ML estimates for materials that may not exist.

spinel ZnRh2O4 by ML-r²SCAN+U and HSE06 → electronic part of the polarisability (α_el) 11.3 Å³ per formula unit
MoW2O9 (molybdenum tungsten oxide) [Pc, No. 7] by ML-r²SCAN and r²SCAN+rVV10 → electronic part of the polarisability (α_el) 23.7 Å³ per formula unit
Sr5ZnN4 (strontium zinc nitride) [Pmmn, No. 59] by ML-DFT (r2SCAN) → electronic part of the polarisability (α_el) 30.4 Å³ per formula unit
Na2Si(OH)6 [P-3, No. 147] by ML-hybrid DFT (HSE06) → electronic part of the polarisability (α_el) 8.9 Å³ per formula unit